Estimates, from a fitted model

# ML-estimated coefficient of thermal expansion [ppm/K]; ML-estimated polycrystalline shear modulus [GPa]; ML-estimated thermal conductivity k [W/(m K)]
Bi6S2O15, 12.3 28.0 1.20
RbLu(WO4)2, 9.9 38.3 2.71
TiC0.05N0.95, 9.1 196 57
Ba6MoO8 (barium molybdenum oxide), 12.9 36.0 1.36
CsErO2 (cesium erbium oxide), 12.8 46.8 2.08
nickel dioxide, 9.4 55 61
SrH4Br2O8, 32.1 16.0 1.13
In6Ga, 28.7 6.8 57
CaGd2CuO5 (calcium gadolinium copper oxide), 10.4 64 2.38
PdAsO, 10.8 45.9 13.6
TiCoF6 (titanium cobalt fluoride), 22.9 25.2 2.25
Gd3YO6 [Cmc21], 9.2 61 3.87
HgMnO3 (mercury manganese oxide), 10.0 49.2 2.90
SmEu3Cl9 (samarium europium chloride), 21.9 16.4 0.91
Ba2NiN2 (barium nickel nitride), 17.7 24.1 2.19
La0.21Nd0.79FeO3, 9.9 79 3.73
Y3AlO6 (yttrium aluminum oxide), 9.4 73 4.77
ScRe3O12 (scandium rhenium oxide), 11.8 19.2 2.95
Fe7Si0.94Ge0.06, 11.5 78 19.3
KSrBr3, 34.1 8.9 0.88
MnAg2SeO6, 13.9 18.8 1.14
Na2Se2O5, 31.7 17.8 1.99
NbB1.592Co0.398, 7.2 197 34.0
MnCo1.87Fe0.13O4 (manganese cobalt iron oxide), 11.8 59 4.70